Predictions of a model fitted to DFT (not first-principles results)

## Cu (001) on an AlF3 (10−10) substrate
ML-r²SCAN+rVV10 results
remark: this method failed a lab check
separation work: 0.3 J m-2

## Cu(001) on TeO2(101) (paratellurite structure)
ML-r²SCAN+rVV10 results
remark: this method failed a lab check
separation work: 0.9 J m-2

## Ca (111) on a Si-terminated La2SiO5 (010) substrate
ML-r²SCAN+rVV10 results
remark: this method failed a lab check
separation work: 1.0 J m-2

## TiAl (101) on a ZrSiO4 (101) substrate
ML-r²SCAN+rVV10 results
remark: this method failed a lab check
separation work: 1.6 J m-2

## CuZn (110) on a Mo2B (101) substrate
ML-r²SCAN+rVV10 results
remark: this method failed a lab check
separation work: 3.6 J m-2

## Ca (111) on a LiYF4 (112) substrate
ML-r²SCAN+rVV10 results
remark: this method failed a lab check
separation work: 0.6 J m-2

## Ta (110) on a Mg-terminated MgB2 (0001) substrate
ML-r²SCAN+rVV10 results
remark: this method failed a lab check
separation work: 3.2 J m-2

## Os (0001) on a CaZrO3 (001) substrate
ML-r²SCAN+rVV10 results
remark: this method failed a lab check
separation work: 1.7 J m-2